Calculated results with some random noise added

approximate HSE06 gives the 1NN complex of Ca occupying one Zr site with a single Ca atom replacing Zr in monoclinic ZrO2 (space group P21/c) a binding energy when E_F lies at mid-gap of -0.77 eV. approximate HSE06 predicts that the nearest-neighbour configuration of one Sc atom in place of a host Al atom and N at an interstitial site in 2H-AlN has a binding energy of the pair in charge state -3 of 0.82 eV. approximate HSE06 gives the nearest-neighbour configuration of a single Mg atom replacing Al and one Ge atom in place of a host Al atom in α-Al2O3 (remark: some electrons of Ge_Al–Mg_Al(-4) may be the host's own; some electrons of Ge_Al(-3) may be the host's own) a binding energy associated with Ge_Al(-3) + Mg_Al(-1) → Ge_Al–Mg_Al(-4) of -0.75 eV. approximate HSE06 gives a Li atom at an interstitial site beside C replacing an O atom in quartz (SiO2) (space group P3221) (remark: C_O–Li_i(+1) is lower with its parts further apart) a binding energy (positive if they attract) (C_O(0) + Li_i(+1) → C_O–Li_i(+1)) of 0.1 eV. approximate HSE06 predicts that one In atom in place of a host Zn atom paired with Ag at a site normally held by Zn at nearest-neighbour distance in wurtzite ZnO (space group P63mc) has a pair binding energy at total charge 0 of 0.53 eV. approximate HSE06 predicts that a Zr_Hf substitution next to a Hf vacancy in HfO2 (space group Pca21) (remark: Zr_Hf–v_Hf(-4) may not be converged; Zr_Hf–v_Hf can rearrange into a lower defect; v_Hf(-4) may not be converged; v_Hf can rearrange into a lower defect) has a Fermi-level-dependent binding energy at the conduction band's bottom of -0.21 eV. approximate HSE06 gives a nearest-neighbor pair of a H atom at an interstitial site and a vacant O site in rutile (TiO2) (remark: sensitive to the host's soft mode; the atom fills the vacancy) a charge-conserving binding energy for v_O(0) + H_i(0) → v_O–H_i(0) of 0.75 eV. approximate HSE06 predicts that a complex of an indium atom occupying a silicon site and a Si_i interstitial in Si-I has a binding energy when E_F lies at mid-gap of 1.3 eV. approximate HSE06 gives As on Si's site next to a vacancy of Si in 4H-SiC (space group P63mc) (remark: As_Si–v_Si can rearrange into a lower defect; v_Si can rearrange into a lower defect) a pair binding energy at total charge -2 of 1.09 eV. approximate HSE06 gives the C_Ga-P_N complex in wurtzite GaN (space group P63mc) (remark: C_Ga–P_N(+1) can rearrange into a lower defect; C_Ga–P_N can rearrange into a lower defect) a charge-neutral pair binding energy of 1.28 eV. approximate HSE06 predicts that a single H interstitial immediately neighbouring Si at a site normally held by C in diamond has a binding energy for E_F pinned at the valence band's top of 0.68 eV. approximate HSE06 predicts that a Ti atom occupying a Ga site beside In substituting for Ga in β-Ga2O3 (space group C2/m) has an association energy for In_Ga(0) + Ti_Ga(+1) → In_Ga–Ti_Ga(+1) of 0.07 eV. approximate HSE06 gives substitutional nitrogen on the oxygen sublattice beside indium replacing a tin atom in tetragonal SnO a neutral complex dissociation energy of 0.57 eV. approximate HSE06 gives the V_Te-V_Te complex in cubic CdTe a binding energy evaluated at mid-gap of -0.66 eV. approximate HSE06 predicts that one Hf atom in place of a host In atom as a nearest neighbour of a single Al atom replacing Zn in InGaZnO4 (space group P2/m) (an ordered alloy) has a binding energy for all-neutral constituents of -0.73 eV.